1. orthorhombic CeClTe [Pbca]: ML-HSE06+D3 formation energy -2.2 eV per atom